Rough figures, taken from calculations and perturbed at random

formula	symmetry	system	method	remark	result
zinc-blende SiGe	-	pair made of substitutional boron on the silicon site and a germanium-site vacancy (B$_{Si}$–V$_{Ge}$), ordered alloy structure	approximate HSE06	B_Si–v_Ge(+1) can rearrange into a lower defect; B_Si–v_Ge(0) can rearrange into a lower defect; at or just beyond a band edge in HSE06	transition level above valence band (+1/0) 0.35 eV
zircon-type HfSiO$_4$	-	substitutional phosphorus on the silicon site (P$_{Si}$)	approximate HSE06	-	transition level above valence band (+1/-1) 5.63 eV
ferroelectric orthorhombic HfO$_2$	-	pair made of substitutional nitrogen on the oxygen site and substitutional nitrogen on the oxygen site (N$_{O}$–N$_{O}$)	approximate HSE06	N_O–N_O(+4) may not be converged	transition level above valence band (+4/+3) 1.8 eV
C-type Y$_2$O$_3$	-	pair made of substitutional germanium on the yttrium site and an oxygen-site vacancy (Ge$_{Y}$–V$_{O}$)	approximate HSE06	-	transition level above valence band (-1/-2) 4.85 eV
InP	-	pair made of substitutional cadmium on the indium site and a phosphorus-site vacancy (Cd$_{In}$–V$_{P}$)	approximate HSE06	at or just beyond a band edge in HSE06	transition level above valence band (0/-1) 1.72 eV
β-Ga2O3	C2/m	Fe on Ga's site next to N on O's site	approximate HSE06	Fe_Ga–N_O(+2) has rearranged away from the named sites; the host may rearrange around Fe_Ga–N_O(+2)	transition level above valence band (+2/+1) 0.86 eV
hexagonal La$_2$O$_3$	-	pair made of substitutional strontium on the lanthanum site and an oxygen-site vacancy (Sr$_{La}$–V$_{O}$)	approximate HSE06	-	transition level above valence band (+1/0) 4.18 eV
HfZrO$_4$	No. 7	pair made of substitutional lanthanum on the hafnium site and substitutional strontium on the hafnium site (La$_{Hf}$–Sr$_{Hf}$), ordered alloy structure	approximate HSE06	the host may rearrange around La_Hf–Sr_Hf(+2); the host may rearrange around La_Hf–Sr_Hf(+1)	transition level above valence band (+2/+1) 0.13 eV
AlN	-	pair made of substitutional calcium on the aluminum site and an aluminum-site vacancy (Ca$_{Al}$–V$_{Al}$)	approximate HSE06	Ca_Al–v_Al(+1) can rearrange into a lower defect; the host may rearrange around Ca_Al–v_Al(+1); the host may rearrange around Ca_Al–v_Al(0); Ca_Al–v_Al can rearrange into a lower defect	transition level above valence band (+1/0) 1.05 eV
Si	-	pair made of a substitutional gold impurity and a substitutional antimony impurity (Au$_{Si}$–Sb$_{Si}$)	approximate HSE06	at or just beyond a band edge in HSE06	transition level above valence band (-1/-2) 1.11 eV
4H-SiC	No. 186	pair made of substitutional oxygen on the carbon site and a carbon-site vacancy (O$_{C}$–V$_{C}$)	approximate HSE06	-	transition level above valence band (+2/+1) 1.4 eV
α-quartz SiO$_2$	-	pair made of substitutional germanium on the silicon site and substitutional magnesium on the silicon site (Ge$_{Si}$–Mg$_{Si}$)	approximate HSE06	-	transition level above valence band (-1/-2) 3.54 eV
rutile SnO2	P42/mnm	F on O's site next to a vacancy of Sn	approximate HSE06	the host may rearrange around F_O–v_Sn(0); F_O–v_Sn can rearrange into a lower defect	transition level above valence band (0/-2) 2.36 eV
cubic BAs	No. 216	pair made of an arsenic-on-boron antisite defect and substitutional beryllium on the boron site (As$_{B}$–Be$_{B}$)	approximate HSE06	-	transition level above valence band (0/-1) 2.09 eV
wurtzite ZnO	P63mc	Na on Zn's site next to a vacancy of O	approximate HSE06	-	transition level above valence band (+1/-1) 2.32 eV
β-Si$_3$N$_4$	No. 176	pair made of substitutional aluminum on the silicon site and substitutional magnesium on the silicon site (Al$_{Si}$–Mg$_{Si}$)	approximate HSE06	-	transition level above valence band (0/-1) 0.79 eV
monoclinic ZrO2	P21/c	N on O's site next to interstitial H	approximate HSE06	-	transition level above valence band (0/-2) 4.45 eV
α-Al2O3	R-3c	Ge on Al's site next to Ti on Al's site	approximate HSE06	some electrons of Ge_Al–Ti_Al(-3) may be the host's own	transition level above valence band (-2/-3) 7.62 eV
GaN	-	pair made of substitutional boron on the gallium site and substitutional lithium on the gallium site (B$_{Ga}$–Li$_{Ga}$)	approximate HSE06	-	transition level above valence band (0/-1) 0.67 eV
zinc-blende GaAs	F-43m	Cu on Ga's site next to Si on Ga's site	approximate HSE06	at or just beyond a band edge in HSE06	transition level above valence band (+1/0) -0.11 eV
rutile TiO$_2$	No. 136	pair made of an oxygen-site vacancy and a hydrogen interstitial (V$_{O}$–H$_{i}$)	approximate HSE06	sensitive to the host's soft mode; the atom fills the vacancy	transition level above valence band (+1/0) 3.34 eV